Estimates, from a fitted model

ML-estimated bulk modulus K [GPa]
Ba$_2$O is 15.9
BaPd4P2 is 106
SrIn3 is 39.0
ErVS$_4$ is 60
Sc6O5 is 160
V0.21P0.79O2 is 33.2
La$_6$As$_{17}$Pd$_6$ is 98
Sr3Yb4O9 is 120